Q: What does ML-r²SCAN give for tetragonal W4Mo3Mn in P4/mmm, No. 123?
A: The density is 14.7 g cm⁻³.

Q: What does ML-r²SCAN give for ScRh5Mg2 in Pbam?
A: The density is 8.51 g cm⁻³.